The ML-estimated zero-frequency dielectric constant of KSbBi2O6 has a value of 64.
The ML-estimated zero-frequency dielectric constant of MnCu2O4 has a value of 12.8.
The ML-estimated zero-frequency dielectric constant of MgPbO3 has a value of 13.1.